| Crystal | Symmetry | Case | Method | Remark | Result |
|---|---|---|---|---|---|
| tetragonal Ag$_{12}$Al$_2$S$_{14}$Si$_3$ | I$\bar{4}$2m | - | ML-hybrid DFT (HSE06) | - | high-frequency dielectric constant ε$_∞$ 5.96 |
| tetragonal Hf$_5$MnRu$_4$ | P4/mmm | - | ML-DFT (r2SCAN) | - | bulk resistivity at room temperature 8.8 μΩ·cm |
| cubic Be$_{17}$Hg$_{17}$Mn$_4$ | Pm$\bar{3}$m | (100) surface plane | an ML model of the study of adsorption in HSE06 (starting from r2SCAN's structures) | - | adsorption energy E$_{ads}$ of CH$_3$ calculated with the HSE06 hybrid functional 0.53 eV |
| La5MgFe6 | Immm | - | ML-DFT (r2SCAN) | - | predicted band-gap energy 0.00 eV |
| monoclinic Al$_2$Li$_2$SSe$_3$ | C2 | - | ML-r2SCAN+rVV10 | without LO-TO splitting | top zone-centre optical mode 441 1/cm |
| Ni(111)/B-type pentoxide-type Nb$_2$O$_5$(111) interface | - | - | ML-r2SCAN+rVV10 with HSE06 band edges | - | Schottky barrier height for electrons 0.59 eV |
| tetragonal BeHg$_4$Te$_5$ | I$\bar{4}$m2 | - | ML-hybrid DFT (HSE06) | - | formation energy -0.27 eV per atom |
| tetragonal Ga$_4$GeMg$_5$ | P4/mmm | - | ML-DFT (r2SCAN) | - | rigidity modulus 19.2 GPa |